Surrogate-model predictions

P63/mmc titanium(10-10) on a Pm-3m SrTl(110) substrate
functional: ML-r²SCAN+rVV10
work of separation: 2.1 J/m²

Fd-3m YIr2(100) on a Pm-3m Pd3Sn(100) substrate
functional: ML-r²SCAN+rVV10
work of separation: 3.44 J/m²

P6/mmm titanium diboride (10-12) on a P63/mmc Ti2AlN(0001) substrate
functional: ML-r²SCAN+rVV10
work of separation: 4.5 J/m²

Fd-3m LaMg2(100) on a P213 cobalt monosilicide (100) substrate
functional: ML-r²SCAN+rVV10
work of separation: 2.8 J/m²

Fm-3m gold(100) on an I4/mcm cobalt distannide (101) substrate
functional: ML-r²SCAN+rVV10
work of separation: 2.04 J/m²

Cmcm zirconium digermanide (010) on a P21212 Pd7Se4(100) substrate
functional: ML-r²SCAN+rVV10
work of separation: 2.87 J/m²

Au(001) on N-ended Ti3AlN(001) (antiperovskite structure)
functional: ML-r²SCAN+rVV10
remark: this method has passed no lab check, and failed one on pairs that react
work of separation: 2.7 J/m²

P63/mmc osmium(0001) on a Pnma lanthanum gallate (110) substrate
functional: ML-r²SCAN+rVV10
remark: this method failed a lab check: work of separation
work of separation: 1.66 J/m²

F-43m lithium zinc nitride (110) on a Fm-3m lead sulfide (110) substrate
functional: ML-r²SCAN+rVV10
work of separation: 0.98 J/m²

Fd-3m magnesium orthogermanate (111) on a R-3m barium orthovanadate (0001) substrate
functional: ML-r²SCAN+rVV10
work of separation: 2 J/m²

Pm-3m yttrium hexaboride (110) on a Fm-3m gold(111) substrate
functional: ML-r²SCAN+rVV10
work of separation: 2.13 J/m²

P63/mmc nickel arsenide (10-10) on a Pbcn dimolybdenum carbide (010) substrate
functional: ML-r²SCAN+rVV10
work of separation: 2.76 J/m²

Pm-3n Mo3Ga(100) on a Fm-3m calcium(111) substrate
functional: ML-r²SCAN+rVV10
work of separation: 2.55 J/m²

Pnma strontium zirconate (010) on a Cmme Pb2OClF(010) substrate
functional: ML-r²SCAN+rVV10
work of separation: 0.53 J/m²

rhodium(111) on pentatungsten trisilicide (101)
functional: ML-r²SCAN+rVV10
remark: this method has passed no lab check, and failed one on pairs that react
work of separation: 5.35 J/m²

I41md tantalum phosphide (101) on a P6/mmm titanium diboride (10-12) substrate
functional: ML-r²SCAN+rVV10
work of separation: 3.25 J/m²